Estimated by a model fitted to DFT

| compound | system | method | remark | thermodynamic charge transition level (+3/+2) from the valence band [eV] |
|---|---|---|---|---|
| baddeleyite-type HfO2 | substitutional As on the Hf site directly beside a single O interstitial | estimated HSE06 | shallow levels aren't counted | 0.67 |